Crystal  Symmetry  Theory  m_e* [m_e]
LaMg2TaO6  P21  ML-DFT (r2SCAN)  2.9
BaFeWO6  C2  ML-r²SCAN+U  5.1
HgBeS2  Cm  ML-DFT (r2SCAN)  0.237
Sr2MgMoO6 double perovskite  P21/c  ML-DFT (r2SCAN)  1.49